Calculated results with some random noise added

1. CuAu-type InGaAs2, (Zn(Ga)–V(As)) defect complex, ordered alloy structure: approximate HSE binding energy of the complex ((Zn(Ga)-V(As))[0] from Zn(Ga)[−] + V(As)[+], isolated defects minus complex) 0.59 eV